Surrogate-model predictions

{"compound": "C", "space_group": "Fd-3m", "system": "complex of selenium at a carbon site and an extra, interstitial nickel atom", "method": "ML-predicted HSE06", "binding energy of the neutral pair [eV]": 1.93}
{"compound": "α-Al2O3", "system": "substitutional Sb on the Al site next to one Cu atom in an interstitial position", "method": "surrogate HSE06", "binding energy (positive if they attract) (Fermi level at mid-gap) [eV]": -0.43}
{"compound": "C-type Y2O3", "system": "nearest-neighbor pair of an extra, interstitial H atom and As at an Y site", "method": "ML-HSE06", "binding energy of the pair in charge state +1 [eV]": 0.9}
{"compound": "zinc-blende ZnS", "system": "Y in place of one Zn atom beside Mo on the Zn site", "method": "ML-HSE06", "binding energy with the Fermi level at the conduction band's bottom [eV]": 0.44}
{"compound": "rock-salt MgO", "system": "aluminum substituting for magnesium paired with carbon on the magnesium site", "method": "surrogate HSE06", "binding energy associated with Al_Mg(+1) + C_Mg(+2) → Al_Mg–C_Mg(+3) [eV]": -0.15}
{"compound": "bixbyite In2O3", "system": "V_In vacancy beside substitutional calcium on the indium sublattice", "method": "surrogate HSE06", "reaction energy gain for Ca_In(-1) + v_In(+1) → Ca_In–v_In(0) [eV]": 1.2}
{"compound": "monoclinic HfO2", "space_group": "P21/c", "system": "1NN complex of Na on the Hf sublattice with an extra H atom between lattice sites", "method": "surrogate HSE06", "complex binding energy for total charge +1 [eV]": 0.56}
{"compound": "zinc-blende InP", "system": "Ga on the In site paired with Mg replacing an In atom", "method": "ML-predicted HSE06", "energy lowering upon pairing, Ga_In(0) + Mg_In(-1) → Ga_In–Mg_In(-1) [eV]": -0.01}
{"compound": "tetragonal SrTiO3", "system": "substitutional Na on the Ti site in the first coordination shell of Cl substituting for O", "method": "surrogate HSE06", "charge-neutral pair binding energy [eV]": 3.49}
{"compound": "Hf0.5Zr0.5O2 in hafnia's polar orthorhombic form, with Hf and Zr in alternate (001) planes", "system": "single Te atom replacing O adjacent to a single Ga atom replacing O", "method": "estimated HSE06", "energy lowering upon pairing, Ga_O(+5) + Te_O(+3) → Ga_O–Te_O(+8) [eV]": -0.82}
{"compound": "zinc-blende GaAs", "system": "Li-on-Ga substitution and Zn at a site normally held by Ga on neighbouring sites", "method": "ML-estimated HSE06", "binding energy of the complex formed via Li_Ga(-2) + Zn_Ga(-1) → Li_Ga–Zn_Ga(-3) [eV]": -0.62}
{"compound": "wurtzite GaN", "system": "nearest-neighbor pair of a Cr interstitial and Na at a Ga site", "method": "surrogate HSE06", "binding energy (Fermi level at mid-gap) [eV]": 2.93}
{"compound": "β-Si3N4", "system": "1NN complex of P substituting for Si with an interstitial C atom", "method": "ML-predicted HSE06", "complex binding energy, P_Si(+1) + C_i(+1) → P_Si–C_i(+2) [eV]": -0.45}
{"compound": "sinoite (Si2N2O)", "system": "single N atom replacing O adjacent to a single Se atom replacing N", "method": "ML-predicted HSE06", "charge-conserving binding energy for N_O(-1) + Se_N(-1) → N_O–Se_N(-2) [eV]": -0.32}
{"compound": "beta-Ga2O3", "space_group": "C2/m", "system": "Nb occupying one Ga site next to an empty O lattice site", "method": "ML-estimated HSE06", "binding energy for Nb_Ga(+1) + v_O(0) → Nb_Ga–v_O(+1) [eV]": 0.01}
{"compound": "rutile SnO2", "space_group": "P42/mnm", "system": "complex of a single Be atom replacing Sn and C on the O sublattice at nearest-neighbour separation", "method": "ML-predicted HSE06", "fixed-charge binding energy (q = +4) [eV]": 6.06}
{"compound": "monoclinic ZrO2", "system": "nearest-neighbor pair of a chromium interstitial and substitutional niobium on the zirconium sublattice", "method": "surrogate HSE06", "binding energy (positive if they attract) (Nb_Zr(-1) + Cr_i(-1) → Nb_Zr–Cr_i(-2)) [eV]": 0.27}
{"compound": "diamond-cubic Ge", "space_group": "Fd-3m", "system": "Be_Ge-H_i pair", "method": "ML-predicted HSE06", "binding energy (positive if they attract) (Fermi level at mid-gap) [eV]": 1.12}
{"compound": "α-quartz SiO2", "system": "K_Si-Mg_Si pair", "method": "surrogate HSE06", "pair binding energy (K_Si(-1) + Mg_Si(0) → K_Si–Mg_Si(-1)) [eV]": 4.35}
{"compound": "crystalline InGaZnO4, with Ga and Zn ordered in rows", "system": "Se-on-O substitution paired with Mg on the In sublattice at nearest-neighbour distance", "method": "ML-HSE06", "binding energy for all-neutral constituents [eV]": 1.12}
{"compound": "wurtzite AlN", "system": "As on N's site next to Ta on Al's site", "method": "ML-estimated HSE06", "charge-conserving binding energy for As_N(0) + Ta_Al(+1) → As_N–Ta_Al(+1) [eV]": 0.59}
{"compound": "wurtzite ZnO", "space_group": "P63mc", "system": "nearest-neighbour configuration of one Sc atom in place of a host Zn atom and a vacant Zn site", "method": "estimated HSE06", "binding energy of the complex formed via Sc_Zn(+1) + v_Zn(-2) → Sc_Zn–v_Zn(-1) [eV]": 1.15}
{"compound": "zinc-blende GaP", "system": "substitutional B on the Ga site in the first coordination shell of a vacancy on the Ga sublattice", "method": "estimated HSE06", "binding energy (positive if they attract) (B_Ga(0) + v_Ga(-3) → B_Ga–v_Ga(-3)) [eV]": 0.08}
{"compound": "anatase TiO2", "system": "nitrogen substituting for oxygen next to a Li_i interstitial", "method": "ML-HSE06", "neutral complex dissociation energy [eV]": 2.06}